These notes report only estimates from a machine-learned model of what the named methods would give, not calculations or measurements. Some random noise has been added.

The estimated HSE06 value of the association energy (positive means attraction) for neutral defects for a defect pair of Al incorporated on the Ga sublattice and Li incorporated on the Ga sublattice in 3C-GaP is about 0.4 eV.
Note on the complex formed by the O interstitial and substitutional Co (O_i–Co_Ge) in diamond-cubic germanium (Fd-3m): binding energy (positive if they attract) (between neutral defects) with estimated HSE06 is 0.8 eV.
We report the estimated HSE06 E_bind (neutral defects, energy released on pairing) for the Sb-P pair (Sb_Si–P_C) in 4H-SiC as 1.3 eV.
The entry for Ge containing a single Li interstitial attached to a single Te2V defect records the estimated HSE06 interstitial binding energy (relative to the existing neutral cluster and a distant neutral interstitial, positive if bound) as 1.28 eV.
For reference, the estimated r²SCAN+rVV10 relaxed separation energy per unit area for TiN(001) on C-terminated W₂C(110) (ζ-Fe2N type) with N at an areal density of 6.3 nm^-2 trapped beneath the film (remark: this method has passed no lab check, and failed one on pairs that react) is 1.43 J m-2.
For the Y-Nb pair (Y_Ge–Nbᵢ) in zinc-blende Si₀.₅Ge₀.₅ (an ordered alloy), the estimated HSE06 association energy for neutral defects (> 0 is attractive) is about 2.0 eV.
Estimated HSE06 predicts the binding energy of the complex for neutral defects (isolated defects minus complex) for Br on Ge's site next to vanadium on Si's site in zinc-blende SiGe (F-43m, an ordered alloy) to be 2.0 eV.
In the case of Au(111) on YVO₄(100) (zircon type) with an amount of F equivalent to 0.50 ML where the two meet (remark: this method failed a lab check: a work of adhesion's change between two substrates), the separation energy per unit area (after relaxation, impurity kept on the side that minimizes the energy) from estimated r²SCAN+rVV10 is 1.2 J m-2.
Here the relaxed work of adhesion for a layer of Sn(100) on a substrate of Pd₂Si(101̄1) (Fe2P type) with a sheet density of 7.0e14 Cl atoms per cm² sandwiched between them (remark: this method has passed no lab check, and failed one on pairs that react) is given by estimated r²SCAN+rVV10 as 0.7 J m-2.
At the estimated r²SCAN+rVV10 level, the work of separation (relaxed, with the impurity staying on whichever surface gives the lower energy) for Ru(0001) in contact with MgO(001) (rock salt type) across an interface containing 10.2 Zr atoms per square nanometre (remark: this method failed a lab check: a work of adhesion's change between two substrates) is about 1.5 J m-2.
The estimated HSE06 prediction for the pair binding energy for neutral pair from neutral constituents (positive if bound) of a native carbon interstitial next to silicon-site magnesium in 3C-silicon carbide (F$\bar{4}$3m) is 1.4 eV.
The estimated r2SCAN functional places the bulk-to-interface transfer energy (dopant energy at the best interface site minus that in the semiconductor) for In on a host lattice site at the buried interface of Sc₅Si₃-covered SiGe(001) (remark: an idealized interface) at -1.0 eV.
Going by estimated HSE06, the vacancy-dopant cluster binding energy (amount by which the neutral cluster lies below all its isolated neutral parts) for a vacancy whose nearest neighbours include one In and two P in diamond-cubic germanium should be 4.02 eV.
For Ti₂N(101) (anti-rutile type) covered first with a sheet density of 5.3e14 S atoms per cm² and then with Ag(111) (remark: this method has passed no lab check, and failed one on pairs that react), estimated r²SCAN+rVV10 gives the relaxed separation work as about 0.9 J m-2.
Result for the Mg-Pd pair ($\mathrm{Mg_{Ge}}$–$\mathrm{Pd_{i}}$) in Ge, estimated HSE06 level, pairing energy (neutral pair from neutral constituents, positive means attraction): about 1.37 eV.
